Rough figures, taken from calculations and perturbed at random

- wurtzite AlN, substitutional Ca impurity at the Al site: approximate HSE (+/0) thermodynamic transition level above the valence band edge 0.41 eV
- diamond cubic Si [Fd-3m], B on Si's site next to Pt on Si's site: approximate HSE (0/-) thermodynamic transition level above the valence band edge 1.06 eV
- 4H-SiC [P63mc], B on C's site next to a vacancy of Si: approximate HSE (remark: B_C–v_Si(-2) can rearrange into a lower defect; B_C–v_Si can rearrange into a lower defect) (2-/3-) thermodynamic transition level above the valence band edge 2.42 eV
- hexagonal La2O3, complex formed by a La vacancy defect and a substitutional Zr impurity at the La site: approximate HSE (remark: the host may rearrange around Zr_La–v_La(0)) (0/2-) thermodynamic transition level above the valence band edge 1.95 eV
- monoclinic ordered Hf0.5Zr0.5O2 [Pc, No. 7], complex formed by a substitutional Ga impurity at the Hf site and a substitutional Al impurity at the Zr site, chemically ordered alloy: approximate HSE (remark: the host may rearrange around Al_Zr–Ga_Hf(+1); the host may rearrange around Al_Zr–Ga_Hf(0)) (+/0) thermodynamic transition level above the valence band edge 0.67 eV
- low quartz (O2Si), Li interstitial: approximate HSE (remark: the host may rearrange around Li_i(-1)) (+/-) thermodynamic transition level above the valence band edge 6.8 eV
- cubic GaP, complex formed by a P vacancy defect and a substitutional S impurity at the P site: approximate HSE (remark: S_P–v_P(-1) can rearrange into a lower defect; the host may rearrange around S_P–v_P(-1); S_P–v_P(-2) can rearrange into a lower defect; S_P–v_P can rearrange into a lower defect) (-/2-) thermodynamic transition level above the valence band edge 2.07 eV
- monoclinic HfO2 [P21/c], Ti on Hf's site next to interstitial O: approximate HSE (3-/4-) thermodynamic transition level above the valence band edge 5.69 eV